Surrogate-model predictions

Compound, Functional, Work of interfacial separation [J m-2]
TaN(11-20) (P-62m)/Ta(110) (Im-3m) junction, surrogate r²SCAN+rVV10, 4.85